Sc9In4N5 (P1, no. 1) / ML-r2SCAN / single-crystal elastic constant C33 201 GPa
Ge3Pt4Al (I4/mmm) / ML-r2SCAN / single-crystal elastic constant C33 257 GPa
Ti2CrGe6 (C222, no. 21) / ML-r2SCAN / single-crystal elastic constant C33 285 GPa
Y3Hf2In3PdAu (P4/mmm, no. 123) / ML-r2SCAN / single-crystal elastic constant C33 122 GPa
TbSc2Ti2B3N3 (P4/nmm, no. 129) / ML-r2SCAN / single-crystal elastic constant C33 394 GPa
Pr2FeGa8 (P4/mmm, no. 123) / ML-r2SCAN / single-crystal elastic constant C33 136 GPa
Ta12H12F12 (P-1, no. 2) / ML-r2SCAN+rVV10 / single-crystal elastic constant C33 91 GPa
Y2AuSb4 (P-4m2, no. 115) / ML-r2SCAN / single-crystal elastic constant C33 96 GPa
Pt5Hf3 (P4/mmm, no. 123) / ML-r2SCAN / single-crystal elastic constant C33 348 GPa
CuTi3(PO4)6 (R3) / ML-r2SCAN+U / single-crystal elastic constant C33 89 GPa
Sc3Nb3Al2SbRu3 (Pmmm, no. 47) / ML-r2SCAN / single-crystal elastic constant C33 242 GPa
Ag2Hg2GeTe4O15 (R3, no. 146) / ML-r2SCAN / single-crystal elastic constant C33 132 GPa